ML-r2SCAN+rVV10 predicts that S₃₇Te₃₂Mg₃₁ glass (remark: a learned potential made the glass) has a Young's modulus of 34.3 GPa.
ML-r2SCAN+rVV10 predicts that amorphous Si93Mg7 oxide (remark: a learned potential made the glass) has a Young's modulus of 70 GPa.
ML-r2SCAN+rVV10 predicts that B₀.₅₇N₀.₃₁H₀.₁₂ glass (2.910 g/cm3) (remark: a learned potential made the glass) has a Young's modulus of 517 GPa.
ML-r2SCAN+rVV10 gives amorphous Al72B18Si10 oxide (remark: a learned potential made the glass) a Young's modulus of 127 GPa.
ML-r2SCAN+rVV10 gives amorphous In45Te33Se22 (remark: a learned potential made the glass) a Young's modulus of 31.5 GPa.
ML-r2SCAN+rVV10 predicts that amorphous Ta80Si11Al9 oxide (remark: a learned potential made the glass) has a Young's modulus of 87 GPa.
ML-r2SCAN+rVV10 predicts that TeO₂-Nb₂O₅-PbO glass (molar ratio 70.9:14.3:14.9) (remark: a learned potential made the glass) has a Young's modulus of 47.1 GPa.
ML-r2SCAN+rVV10 predicts that amorphous Zr43Ti39Hf18 oxide (remark: a learned potential made the glass) has a Young's modulus of 135 GPa.
ML-r2SCAN+rVV10 predicts that CaO-SiO₂-BaO-B₂O₃ glass (molar ratio 44.6:43.5:8.3:3.6) (remark: a learned potential made the glass) has a Young's modulus of 65 GPa.
ML-r2SCAN+rVV10 gives As₄₈Sb₃₃Al₁₉ glass (remark: a learned potential made the glass) a Young's modulus of 44.7 GPa.
ML-r2SCAN+rVV10 gives In₂O₃-SiO₂-Al₂O₃ glass (molar ratio 45.5:37.4:17.1) (remark: a learned potential made the glass) a Young's modulus of 101 GPa.
ML-r2SCAN+rVV10 predicts that Te₄₈Si₃₀Se₂₂ glass (remark: a learned potential made the glass) has a Young's modulus of 14.4 GPa.
ML-DFT-r2SCAN gives P₈₃B₁₇ glass (remark: a learned potential made the glass; the modulus is about 15% above a fully relaxed glass's) a Young's modulus of 60 GPa.
ML-r2SCAN+rVV10 predicts that SnO₂-Al₂O₃-SiO₂ glass (molar ratio 70.3:9.9:19.8) (remark: a learned potential made the glass) has a Young's modulus of 118 GPa.
ML-r2SCAN+rVV10 gives S₅₁Te₂₉P₁₁Ge₉ glass (remark: a learned potential made the glass) a Young's modulus of 15.9 GPa.
ML-r2SCAN+rVV10 gives Se₆₁Te₃₁Ge₈ glass (remark: a learned potential made the glass) a Young's modulus of 15.3 GPa.
ML-r2SCAN+rVV10 predicts that Y₂O₃-BaO glass (molar ratio 56.2:43.8) (remark: a learned potential made the glass) has a Young's modulus of 75 GPa.
ML-r2SCAN+rVV10 gives amorphous Hf64Sc31Zr5 oxynitride with 22% N (remark: a learned potential made the glass) a Young's modulus of 153 GPa.
ML-r2SCAN+rVV10 predicts that amorphous Ga11Sn8Se81 (remark: a learned potential made the glass) has a Young's modulus of 17.6 GPa.
ML-r2SCAN+rVV10 predicts that amorphous Zn50As34W16 oxide (remark: a learned potential made the glass) has a Young's modulus of 61 GPa.
ML-r2SCAN+rVV10 gives In₂O₃-SnO₂-Ga₂O₃-Al₂O₃ glass (molar ratio 48:37.4:8.9:5.7) (remark: a learned potential made the glass) a Young's modulus of 115 GPa.
ML-DFT-r2SCAN predicts that amorphous Fe45P29Co26 (remark: a learned potential made the glass; the modulus is about 15% above a fully relaxed glass's) has a Young's modulus of 161 GPa.
ML-r2SCAN+rVV10 gives amorphous Si81La13Zr6 oxynitride with 60% N (remark: a learned potential made the glass) a Young's modulus of 150 GPa.
ML-r2SCAN+rVV10 gives amorphous Sr58Sn16In14Si12 oxide (remark: a learned potential made the glass) a Young's modulus of 68 GPa.